# ML estimates for real and hypothetical materials

At the ML model of a learned potential level, amorphous magnesium aluminum titanium oxide (Al/(Mg+Al+Ti) = 0.46, Ti/(Mg+Al+Ti) = 0.06) shows a mass density ρ_m of 2.97 g/cm^3.
At the ML-r2SCAN and r2SCAN+rVV10 level, Ca2OTe (space group P4/nmm) shows a static relative permittivity of 13.0.
At the ML-r2SCAN level, the (0001) face of lithium magnesium silicide Li2Mg3Si2 (space group R-3m) shows a surface energy σ of 0.54 J/m².
At the ML-r2SCAN level, the titanium silicide Ti8Si (space group Fmmm) shows a predicted band gap E_g of 0.00 eV.
According to ML-r2SCAN+D3, amorphous Si-As-Sb (39 at.% As and 13 at.% Sb, balance Si) (remark: a learned potential made the glass) has a per-atom formation energy of -0.13 eV per atom.
At the ML-GW (G0W0@HSE06) level, the copper lithium indium selenide CuLi2InSe4 (space group I-42m) shows a predicted band gap E_g of 0.51 eV.
According to ML-r2SCAN+rVV10, amorphous boron titanium strontium silicon oxide (Ti/(B+Ti+Sr+Si) = 0.29, Sr/(B+Ti+Sr+Si) = 0.22, Si/(B+Ti+Sr+Si) = 0.2) (remark: a learned potential made the glass) has an energy of formation ΔE_f of -3.06 eV per atom.
At the ML-r2SCAN and r2SCAN+rVV10 level, Ca4Zr2GeTe9 (space group P-3m1) shows an optical dielectric constant of 11.6.